Estimated by a model fitted to DFT

- K(110)–Ta-ended ε-Fe2N-type Ta₂N(0001) interface: estimated r2SCAN+rVV10 (remark: this method has passed no lab check, and failed one on pairs that react) work of separation 1.17 J/m²
- NiAl(110) on Mo2C(110) (ζ-Fe2N structure): estimated r2SCAN+rVV10 (remark: this method has passed no lab check, and failed one on pairs that react) work of separation 3.4 J/m²
- Pm-3m TiRu(110) on R-3m B6As(10-11): estimated r2SCAN+rVV10 (remark: this method failed a lab check: work of separation) work of separation 4.59 J/m²
- tetragonal CuAu(110) covered by bct Pa(101): estimated r2SCAN+rVV10 work of separation 3.57 J/m²
- β-PbF₂(111) covered by trigonal Sc₂C(0001): estimated r2SCAN+rVV10 (remark: this method failed a lab check: work of separation) work of separation 3.05 J/m²
- Pmmn Ag3Sn(100) on Pm-3n V3Ge(110): estimated r2SCAN+rVV10 work of separation 3.06 J/m²
- tetragonal TiAl₃(001) covered by hexagonal WC(112̄0): estimated r2SCAN+rVV10 work of separation 4.41 J/m²
- cubic YPt₃(100) covered by orthorhombic Ru₅Si₃(100): estimated r2SCAN+rVV10 work of separation 4.34 J/m²